{"compound": "Si₁₋ₓGeₓ (x = 0.34375)–Zn₀.₆₈₇₅Cd₀.₃₁₂₅S₀.₈₁₂₅Se₀.₁₈₇₅ heterointerface on GaAs(001)", "method": "ML-HSE06 + spin-orbit coupling", "remark": "this method failed a lab check", "valence band step from Zn₀.₆₈₇₅Cd₀.₃₁₂₅S₀.₈₁₂₅Se₀.₁₈₇₅ to Si₀.₆₅₆₂₅Ge₀.₃₄₃₇₅ [eV]": 1.39}
{"compound": "Li₃NpV₂S₆", "space_group": "C2/m", "system": "(1 0 0) facet", "method": "ML-r2SCAN+rVV10", "valence band maximum below the vacuum level [eV]": 4.47}
{"compound": "CaGeN₂(110) (I4̄2d)/radium fluoride (110) (Fm3̄m) interface", "method": "ML-r2SCAN+rVV10", "remark": "this method failed a lab check", "separation work [J/m2]": 0.84}
{"compound": "MnRuO4", "space_group": "P2/c", "system": "Mn migration by the vacancy mechanism, charge: 2, path: the easiest", "method": "ML-r2SCAN on a learned potential's paths", "migration energy [eV]": 2.33}
{"compound": "potassium niobate–Sr₀.₅Pb₀.₅Zr₀.₂₅Hf₀.₇₅O₃ heterointerface on SrZr₀.₇₅Sn₀.₂₅O₃(001)", "method": "an ML model of a dielectric-dependent hybrid + spin-orbit coupling", "remark": "this method failed a lab check", "conduction band step from KNbO₃ to Sr₀.₅Pb₀.₅Zr₀.₂₅Hf₀.₇₅O₃ [eV]": 2.10}
{"compound": "AgBr", "space_group": "Fm3̄m", "method": "ML-r2SCAN and r2SCAN+rVV10", "static k value": 11.9}
{"compound": "In₂AsP(001) contacted by VSn₂", "method": "ML-r2SCAN", "interface energy [J/m2]": 0.65}
{"compound": "zirconium disilicide (010) (Cmcm)/copper(100) (Fm3̄m) interface, coincidence cell 4", "method": "ML-r2SCAN+rVV10", "remark": "this method failed a lab check", "separation work [J/m2]": 3.37}
{"compound": "SrSn(010) (Cmcm)/yttrium fluoride (010) (Pnma) interface", "method": "ML-r2SCAN+rVV10", "remark": "this method failed a lab check", "separation work [J/m2]": 0.48}
{"compound": "film of tin dioxide (101) (P4₂/mnm) on scandium nitride (100) (Fm3̄m)", "method": "ML-r2SCAN+rVV10 with HSE06 band edges", "valence band step from ScN to SnO₂ [eV]": -2.43}
{"compound": "amorphous Si61Al28Ti11 oxynitride with 9% N", "method": "an ML model of a learned potential", "density ρ [g cm⁻³]": 2.51}
{"compound": "tantalum dioxide (100) (P4₂/mnm)/tungsten disilicide (001) (I4/mmm) interface", "method": "ML-r2SCAN+rVV10", "remark": "this method failed a lab check", "separation work [J/m2]": 1.82}